Estimates from a network trained on simulations for possibly hypothetical materials (not simulated directly):

* interface of In0.3125Al0.6875As0.4375Sb0.5625 with Al0.875Ga0.125As0.1875Sb0.8125, strained to InAs (001): ML-HSE06 + SOC (remark: this method failed a lab check) conduction band offset ΔE_c (positive if lower in In0.3125Al0.6875As0.4375Sb0.5625) 0.15 eV
* Co3 N3 O2 Ru2 Zr5 (space group I2_12_12_1): ML-r²SCAN bare plasma frequency ω_pl 2.03 eV
* Mg2 S5 Sb2(1 0 -1) surface (space group P2_1/c), from the bulk band edges: ML-HSE VBM depth below vacuum 5.70 eV
* interface of InxGa1−xAs (x = 0.875) with Zn0.4375Mg0.5625S0.4375Se0.5625, strained to InP (110): ML-HSE06 + SOC (remark: this method failed a lab check) valence band offset ΔE_v (positive if lower in Zn0.4375Mg0.5625S0.4375Se0.5625) 1.63 eV